Machine-learning estimates for known or invented materials (not first-principles results)

Nb3Sc (No. 129)
functional: ML-r²SCAN
reflectance (dip in reflectance): 48.1 %

K2Ag2ZrS4 (No. 21)
functional: ML-HSE06
predicted band gap with spin-orbit coupling: 2.85 eV

LaCo3O6 (No. 12), at 300 K
functional: ML-r2SCAN+U
isochoric heat capacity: 2.49 MJ/(m³ K)

ScRuB2 (No. 62)
functional: ML-r²SCAN
resistivity times mean free path along worst axis: 27.9 ×10⁻¹⁶ Ω m²

Mn5Si3Ge2O20 (No. 7)
functional: ML-r2SCAN+U
Young's modulus: 303 GPa

SrPd2Ni3 (No. 11)
functional: ML-r²SCAN
reflectance (550 nm): 58.9 %

Gd2Mn2O5S2 (No. 139)
functional: ML-r²SCAN
lead of parallel spins over the best other order: -8 meV per magnetic atom

Y4InAl2 (No. 166)
functional: ML-r²SCAN
reflectance (650 nm): 52.8 %

Zn2AgInS4 (I-42m)
functional: ML-r²SCAN
electron density of states mass: 0.174 m_e

CaCu2Ga (Pnma)
functional: ML-r²SCAN
interband ε2 (1.25 eV): 31.3

Sr3I6Si4O26 (No. 189)
functional: ML-r²SCAN
vibrational free energy (298 K): 46 meV/atom

C30H26Cu3N4O10 (No. 2)
functional: ML-r2SCAN+rVV10
universal anisotropy index: 5.8